Rough figures, taken from calculations and perturbed at random.

For the association energy (EF at the VBM, energy released on pairing) for the Zn_Ga-Fe_Ga associate in hexagonal GaN, the approximate HSE06 value is 0.52 eV.
The approximate r²SCAN prediction for the association energy ((W_Hf-H_i)⁻ from W_Hf⁰ + H_i⁻, energy released on pairing) of W on Hf's site next to interstitial H in HfZrO4 (Pc, an ordered alloy) is 0.27 eV.
Note on the Y_Hf-Mg_Hf associate in monoclinic HfO2 (P2_1/c) (remark: the host may rearrange around Mg_Hf–Y_Hf(+2); the host may rearrange around Mg_Hf(+2); the host may rearrange around Y_Hf(+1)): association energy (Fermi level at the host's own trapped hole's level, energy released on pairing) with approximate HSE06 is 0.7 eV.
In the approximate HSE06 description of the H_i-Zr_Hf associate in polar orthorhombic HfO2 (Pca2_1), the association energy ((Zr_Hf-H_i)⁻ from Zr_Hf⁰ + H_i⁻, energy released on pairing) is about 0.41 eV.
According to approximate HSE06, the association energy ((Si_Ga-H_i)⁰ from Si_Ga⁺ + H_i⁻, energy released on pairing) for the H_i-Si_Ga associate in wurtzite GaN (P6_3mc) equals 1.08 eV.
Approximate r²SCAN | the C_i-P_C associate in 4H-SiC | association energy ((P_C-C_i)²⁺ from P_C⁺ + C_i⁺, energy released on pairing) | -0.34 eV
At the approximate PBE0 level, the association energy ((C_N-Y_Al)³⁺ from C_N³⁺ + Y_Al⁰, energy released on pairing) for the Y_Al-C_N associate in 2H-AlN is 1.42 eV.
With the approximate PBE0 functional, the association energy ((Si_Hf-Zr_Hf)²⁻ from Si_Hf²⁻ + Zr_Hf⁰, energy released on pairing) for the Zr_Hf-Si_Hf associate in polar orthorhombic HfO2 (Pca2_1) works out to about -0.44 eV.
For a system consisting of the Ga_Zn-Cl_O associate in wurtzite ZnO, the approximate HSE06 association energy (EF at midgap, energy released on pairing) is about -1.01 eV.
Going by approximate HSE06, the association energy (EF at the CBM, energy released on pairing) for the Zr_Al-Si_Al associate in wurtzite AlN (P6_3mc) (remark: the host may rearrange around Si_Al–Zr_Al(-2)) should be 1.92 eV.
Note that the approximate HSE06 association energy (EF at midgap, energy released on pairing) for the H_i-Sr_Hf associate in monoclinic HfO2 is about 0.9 eV.
Based on approximate HSE06, the association energy ((F_O-S_O)³⁺ from F_O⁺ + S_O²⁺, energy released on pairing) for the S_O-F_O associate in monoclinic HfO2 (remark: a level of F_O–S_O may be missing) is estimated at -0.45 eV.
What does approximate PBE0 give for the association energy ((F_O-Ti_Hf)²⁺ from F_O⁺ + Ti_Hf⁺, energy released on pairing) of the Ti_Hf-F_O associate in ferroelectric orthorhombic HfO2? about 0.29 eV.
Modelling the H_i-H_i associate in h-BN with approximate HSE06, one finds that the association energy ((H_i-H_i)²⁻ from H_i⁻ + H_i⁻, energy released on pairing) is -0.87 eV.
We consider the Ta_Zr-Ga_Zr associate in monoclinic ZrO2 (P2_1/c) (remark: some electrons of Ga_Zr–Ta_Zr(-3) may be the host's own), for which the approximate HSE06 association energy (EF at the CBM, energy released on pairing) is 0.01 eV.
For the H_i-Ge_Y associate in bixbyite Y2O3 (remark: some electrons of Ge_Y–H_i(-4) may be the host's own; some electrons of Ge_Y(-3) may be the host's own), the association energy ((Ge_Y-H_i)⁴⁻ from Ge_Y³⁻ + H_i⁻, energy released on pairing) expected from approximate PBE0 is about -0.32 eV.
